These calculated values have been blurred a little, so none is exact.

Note on carbon replacing silicon at site 1 (surrounded by 2 Ge and 2 Si) in atomic layer 2 of sample 1 of an amorphous Ti<sub>0.62</sub>(Si,Ge)0.38 contact on Si<sub>0.5</sub>Ge<sub>0.5</sub>: segregation energy from the bulk with approximate HSE06 with spin–orbit coupling is 0.18 eV.
With approximate HSE06, the energy relative to the main interface site (in place of Ge, in the interior of Si0.25Ge0.75) for substitutional Sb on Ge or Si sites at the Ge/Si<sub>0.25</sub>Ge<sub>0.75</sub>(001) interface (incorporated dose: 1.59x10^14 at/cm2) (remark: the alloy is an ordered stand-in) is about 0.07 eV.
Evaluating the metastable transition level above valence band (+3/+2) for the (As<sub>N</sub> + Li<sub>Ga</sub>) complex in wurtzite gallium(III) nitride (remark: As_N–Li_Ga(+2) can rearrange into a lower defect; As_N–Li_Ga(+2) has rearranged away from the named sites; As_N–Li_Ga can rearrange into a lower defect) with approximate HSE06 gives about -0.05 eV.
If approximate HSE06 is used for a vacancy of Si next to interstitial F in zinc-blende SiGe (F-43m, an ordered alloy) (remark: v_Si–F_i(0) can rearrange into a lower defect; v_Si–F_i(-1) can rearrange into a lower defect), the resulting transition level below conduction band (0/-1) is about 0.27 eV.
System: Sb for Si in plane 3 (site 1, with 4 Si as neighbours) at a contact of amorphous Ni0.50Si0.50 on Si, sample 3; functional: approximate r2SCAN (VASP, unrelaxed, k points: 4, spin orbit: False); segregation energy from the bulk: about -0.5 eV.
Evaluating the hole barrier from the first layer into the second for In0.3125Al0.6875P/Al0.0625Ga0.9375As0.75P0.25 on GaAs0.75P0.25(001) with approximate HSE06 with spin–orbit coupling gives about -0.5 eV.
